Machine-learning estimates:

glassy AlWS (atomic ratio Al:W:S = 44:31:25) by ML-r2SCAN+rVV10 (remark: a learned potential made the glass) => tensile modulus 121 GPa